Rough figures, taken from calculations and perturbed at random

Compound; System; Method; Result
monoclinic HfO2; Ba_Hf-W_Hf pair; approximate HSE06; 0/-1 level, VBM-referenced 3.62 eV
α-Al2O3; nearest-neighbour configuration of a single F atom replacing O and one Zn atom in place of a host Al atom; approximate HSE06; binding energy (positive if they attract) (Fermi level at the valence band's top) -0.26 eV